Crystal & Symmetry & Case & Method & Remark & Result \\
\hline
BaMg3In9 & C2/m & - & ML-DFT-r2SCAN & - & intraband plasma frequency 5.45 eV \\
amorphous AlHfTiO$_x$ (Al:Hf:Ti = 84:9:7) & - & - & ML-DFT-r2SCAN & a learned potential made the glass & ε(0) 10.5 \\
tetragonal La$_6$Ag$_2$SnSb$_3$Ir$_{12}$F$_6$ & P-4m2 & - & ML-DFT-r2SCAN & - & intraband plasma frequency 2.54 eV \\
In$_{0.5625}$Al$_{0.125}$Ga$_{0.3125}$Sb/Al$_{0.25}$Ga$_{0.75}$As$_{0.8125}$Sb$_{0.1875}$ heterojunction, pseudomorphic on GaSb(001) & - & - & ML-HSE06+SOC & this method failed a lab check & band offset CBM(second layer) − CBM(first layer) -0.44 eV \\
monoclinic Ca$_3$Al$_2$As$_4$ & C2/c & Co substitutional on Al (Co$_{\mathrm{Al}}$), in the growth limit that most favours this defect & ML-r²SCAN with HSE06 band edges & further charges may be stable & defect formation energy at mid-gap 0.46 eV \\
tetragonal BaCdAsH & P4/nmm & - & ML-r²SCAN+rVV10 & - & hole eff. mass 0.51 m_0 \\
monoclinic MgSn$_2$S$_4$ & P2/m & - & ML-DFT-r2SCAN & - & effective mass of electrons 0.43 m_0 \\
monoclinic La$_3$InNi$_2$ & C2/m & (100) face & ML-r²SCAN+rVV10 & - & vacuum work function 2.86 eV \\
amorphous Ga–Si–As–Te (7 at.% Ga, 13 at.% Si, 3 at.% As and 77 at.% Te) & - & - & an ML model of a learned potential & - & mass density (ρ) 5.08 g/cm3 \\
tetragonal InGaSb$_2$(001) [zincblende (100)] on top of tetragonal zinc germanium arsenide (100) & - & - & ML-r²SCAN+rVV10 & this method failed a lab check & work of separation W$_{sep}$ 1.07 J/m^2 \\
tetragonal PdNbGe$_2$As$_2$ & P4mm & - & ML-DFT-r2SCAN & - & shear elastic modulus 66 GPa \\
trigonal Hf$_2$CoPd$_6$ & P-3m1 & - & ML-DFT-r2SCAN & - & estimated band gap 0.00 eV \\